Compound; Method; Remark; E-modulus [GPa]
non-crystalline SiAlLaPOx (Si:Al:La:P = 62:16:13:9); ML-r2SCAN+rVV10; a learned potential made the glass; 67
amorphous Al37Pt26Mg22La15 oxide; ML-r2SCAN+rVV10; a learned potential made the glass; 105
non-crystalline HfYSiOx (Hf:Y:Si = 50:40:10); ML-r2SCAN+rVV10; a learned potential made the glass; 127
amorphous Sn57Zr24Si19 oxide; ML-r2SCAN+rVV10; a learned potential made the glass; 113
amorphous Ag89Si11 oxide; ML-r2SCAN+rVV10; a learned potential made the glass; 59
amorphous Ba23Sb4Se46Te27; ML-r2SCAN+rVV10; a learned potential made the glass; 22.9
non-crystalline silicon hafnium oxide (Hf/(Si+Hf) = 0.32); ML-r2SCAN+rVV10; a learned potential made the glass; 74
amorphous S77Ta23 at 2.255 g/cm³; ML-r2SCAN+rVV10; a learned potential made the glass; 38.6
amorphous Co46B27Zr27; ML-r2SCAN; "a learned potential made the glass; the modulus is about 15% above a fully relaxed glass's"; 161
amorphous Al59Zr23Sb18 oxide; ML-r2SCAN+rVV10; a learned potential made the glass; 141
amorphous Zn76Hf24 oxide; ML-r2SCAN+rVV10; a learned potential made the glass; 101
non-crystalline SiAlZrOx (Si:Al:Zr = 47:31:22); ML-r2SCAN+rVV10; a learned potential made the glass; 90
non-crystalline lanthanum bismuth yttrium oxide (Bi/(La+Bi+Y) = 0.36, Y/(La+Bi+Y) = 0.23); ML-r2SCAN+rVV10; a learned potential made the glass; 62
non-crystalline LaLuSiOx (La:Lu:Si = 56:35:9); ML-r2SCAN+rVV10; a learned potential made the glass; 88
non-crystalline Zn–Ga–Te (16 at.% Zn, 8 at.% Ga and 76 at.% Te); ML-r2SCAN+rVV10; a learned potential made the glass; 23.4
non-crystalline TiNbSiOx (Ti:Nb:Si = 63:24:13); ML-r2SCAN+rVV10; a learned potential made the glass; 97
non-crystalline AlSiZrOx (Al:Si:Zr = 47:32:21); ML-r2SCAN+rVV10; a learned potential made the glass; 110
non-crystalline Ge–As–Se (27 at.% Ge, 16 at.% As and 57 at.% Se); ML-r2SCAN+rVV10; a learned potential made the glass; 18.5
non-crystalline Sn–N (91 at.% Sn and 9 at.% N, mass density 2.479 g cm⁻³); ML-r2SCAN+rVV10; a learned potential made the glass; 67
amorphous B30Sb20Se14Nb36; ML-r2SCAN+rVV10; a learned potential made the glass; 88
non-crystalline PTiNbLaOx (P:Ti:Nb:La = 76:13:6:5); ML-r2SCAN+rVV10; a learned potential made the glass; 60
non-crystalline hafnium titanium silicon oxide (Hf0.79Ti0.12Si0.09O2); ML-r2SCAN+rVV10; a learned potential made the glass; 138
amorphous Ta93Zr7 oxide; ML-r2SCAN+rVV10; a learned potential made the glass; 94
a-W–Co–C (58 at.% W, 27 at.% Co and 15 at.% C); ML-r2SCAN; "a learned potential made the glass; the modulus is about 15% above a fully relaxed glass's"; 220